Surrogate-model predictions for known or invented materials (not first-principles results).

Sr0.5Pb0.5TiO3/BiScO3 on CaZrO3(001) / an ML model of a dielectric-dependent hybrid + spin-orbit coupling (remark: this method failed a lab check) / electron barrier from the first layer into the second 0.77 eV
SrZr0.5Ti0.5O3/PbZrO3 on PbSnO3(001) / an ML model of a dielectric-dependent hybrid + spin-orbit coupling (remark: this method failed a lab check) / electron barrier from the first layer into the second -0.05 eV